Formula, Symmetry, Case, Theory, Remark, Result
LiTaF6, R-3, -, ML-r²SCAN, -, electron effective mass m* 23 m0
LiAsSe2, Cc, Sn dopant on an As site, ML-HSE06, further charges may be stable, (0/−) level relative to the valence band maximum 0.7 eV
trigonal V6C5, -, -, ML-r²SCAN, without LO-TO splitting, top zone-centre optical mode 803 1/cm
"a-HfO2/crystalline Si3HfN4 interface, with 4.5 interfacial O atoms per nm²", -, -, ML-r²SCAN, a learned potential made the glass; this method failed a lab check, "Φm,eff 4.1 eV"
CoPtWO6, P-31c, -, ML-r²SCAN+U, -, electron effective mass m* 2.5 m0
Pm-3m K3OI(110) on Fm-3m PbSe(110), -, -, ML-r²SCAN+rVV10 with HSE06 band edges, -, hole barrier from the film into the substrate -0.1 eV
amorphous Ga19Si14Te67, -, -, ML-HSE06, a learned potential made the glass, estimated Eg (without band tails) 1.6 eV
Y4Ga3Sn, Imm2, -, ML-r²SCAN, -, plasma frequency 2.7 eV
K2S(110) [Fm-3m]/BeO(10-10) [P6_3mc] interface, -, -, ML-r²SCAN+rVV10 with HSE06 band edges, -, hole barrier from the film into the substrate 2.5 eV
Ca2NiFe4B4, Fmmm, -, "ML-r²SCAN, quasi-harmonic to first order", -, mean linear thermal expansion coefficient at 300 K from r2SCAN 9 10⁻⁶/K
Co2B2O5, P-1, (10-2)-oriented surface, ML-r²SCAN, -, ionization energy 5.1 eV
W14O41(O2), P-1, (01-1)-oriented surface, ML-r²SCAN, -, surface energy 0.7 J m-2